# A fitted model's guesses (not first-principles results)

[ML-r2SCAN] Ba2YCu2Si2 (space group No. 166): unscreened plasma frequency = 2.48 eV